Machine-learning estimates, not calculations

ML-r2SCAN+rVV10 predicts that Sc5Ge3(10-10) deposited on TiTc(111) has a work of separation of 3.89 J/m².
ML-r2SCAN+rVV10 gives W2C(101) deposited on TiTe2(0001) a work of separation of 1.7 J/m².
ML-r2SCAN+rVV10 predicts that Fm-3m Au(111) on P63/mmc WB2(0001) has a work of separation of 4.53 J/m².
ML-r2SCAN+rVV10 predicts that CrB4(001) deposited on Na(110) has a work of separation of 1.63 J/m².
ML-r2SCAN+rVV10 gives Pd3Te2(010) deposited on SrNbO3(100) a work of separation of 1.9 J/m².
ML-r2SCAN+rVV10 predicts that SiS2(110) deposited on BaO2(001) has a work of separation of 0.23 J/m².
ML-r2SCAN+rVV10 gives P63/mmc Re(10-10) on Fm-3m Rh(100) a work of separation of 5.75 J/m².
ML-r2SCAN+rVV10 gives As2Te3(001) deposited on K2S3(100) a work of separation of 0.25 J/m².